YGa on InP(001)
functional: ML-r2SCAN with HSE06 band edges
remark: this method failed a lab check
E_c − E_F at the interface: 0.1 eV

scandium monogermanide contact on diamond (100)
functional: ML-r2SCAN with HSE06 band edges
remark: this method failed a lab check
E_c − E_F at the interface: 4.0 eV

Zr2Ga on InP(001)
functional: ML-r2SCAN with HSE06 band edges
remark: this method failed a lab check
E_c − E_F at the interface: 0.3 eV

YIr contact on AlGaAs2 (001)
functional: ML-r2SCAN with HSE06 band edges
remark: this method failed a lab check
E_c − E_F at the interface: 0.6 eV

RhSn2 on 6H-SiC(000-1)
functional: ML-r2SCAN with HSE06 band edges
remark: this method failed a lab check
E_c − E_F at the interface: 1.2 eV

TiNi2Ga on Si(111)
functional: ML-r2SCAN with HSE06 band edges
remark: this method failed a lab check
E_c − E_F at the interface: 0.4 eV

ScCu2Ga contact on silicon (111)
functional: ML-r2SCAN with HSE06 band edges
remark: this method failed a lab check
E_c − E_F at the interface: 0.2 eV

VIr on AlN(10-10)
functional: ML-r2SCAN with HSE06 band edges
remark: this method failed a lab check
E_c − E_F at the interface: 2.8 eV